Estimates from a network trained on simulations for known or invented materials:

Crystal	Symmetry	Functional	Average electron effective mass [m_e]
ordered SrTe0.5Se0.5	R3m	ML-r2SCAN+rVV10	0.46
Rb2Na2CeO4	P-1	ML-r²SCAN	28
calcium magnesium tungstate (Ca2MgWO6)	C2/m	ML-r²SCAN	1.57
K2BaCaAs2	Fm-3m	ML-r2SCAN+rVV10	0.34
Sc3AsSe6	I4/mcm	ML-r2SCAN+rVV10	0.47
Mn3In3H2PbBr15	C2/c	ML-r2SCAN+U+rVV10	1.43
O17H14CuCl3S	P-1	ML-r2SCAN+rVV10	33
NaCaSbTe3	Cm	ML-r2SCAN+rVV10	0.241